These calculated values have been blurred a little, so none is exact

- ZnTe (F-43m), Sc_Zn with a neighbouring V_Zn in the -1 charge state, zinc-blende: approximate r2SCAN migration barrier (in all three dimensions) 1.65 eV
- BN (P63/mmc), O_i in the 0 charge state, hexagonal: approximate r2SCAN energy barrier for diffusion (excluding formation) (within the (0 0 1) plane) 0.53 eV
- Si2N2O (Cmc21), S migration by the interstitial mechanism, orthorhombic, charge -2: approximate HSE06 energy barrier for diffusion (excluding formation) (along [0 0 1]) 1 eV
- AlN (P63mc), vacancy-assisted S on N sites (with V_N) in the +2 charge state, wurtzite: approximate r2SCAN (remark: The guest and the vacancy have formal charges of one sign, so they may repel, and be kept together only by the definition) energy barrier for diffusion (excluding formation) (within the (0 0 1) plane) 5.02 eV